At the ML-r2SCAN meta-GGA level, CoPd$_{3}$Sn$_{4}$ (Cmce, orthorhombic) shows a tensile modulus of 119 GPa.
At the ML-r2SCAN shifted to the HSE06 gap+SOC level, Bi$_{2}$Se$_{2}$S (R3m, rhombohedral) shows a refractive index n in the crystallographic c direction at λ = 589 nm of 4.89.